Estimated by a model fitted to DFT

crystal; symmetry; case; method; result
monoclinic hafnia; P2₁/c, monoclinic; I_O-Feᵢ complex; ML-estimated hybrid DFT (HSE06); binding energy (positive if they attract) (I_O(+1) + Fe_i(0) → I_O–Fe_i(+1)) 0.44 eV
4H-silicon carbide; -; Ni_C-Re_C complex; ML-estimated hybrid DFT (HSE06); binding energy (positive if they attract) (Ni_C(+1) + Re_C(+2) → Ni_C–Re_C(+3)) 0.67 eV
rutile (titanium dioxide); -; Ga_Ti-Mnᵢ complex; surrogate hybrid DFT (HSE06); binding energy (positive if they attract) (Fermi level at the host's own trapped hole's level) 0.47 eV
α-Al2O3; R-3c; Ag on Al's site next to Fe on Al's site; ML-hybrid DFT (HSE06); binding energy (positive if they attract) (Ag_Al(-2) + Fe_Al(0) → Ag_Al–Fe_Al(-2)) 0.3 eV
quartz (silica); P3₂21, trigonal; Fe_Si-Hf_Si complex; estimated hybrid DFT (HSE06); binding energy (positive if they attract) (Fe_Si(0) + Hf_Si(0) → Fe_Si–Hf_Si(0)) 0.29 eV
2H-tungsten disulfide; -; Na_W-Re_W complex; ML-hybrid DFT (HSE06); binding energy (positive if they attract) (Fermi level at mid-gap) 1.38 eV
diamond cubic silicon; Fd-3m, cubic; Al_Si-Ga_Si complex; ML-predicted hybrid DFT (HSE06); binding energy (positive if they attract) (Al_Si(-1) + Ga_Si(-1) + h⁺ → Al_Si–Ga_Si(-1)) 0.19 eV
C; Fd-3m; Cl on C's site next to interstitial C; ML-estimated hybrid DFT (HSE06); binding energy (positive if they attract) (between neutral defects) 6.18 eV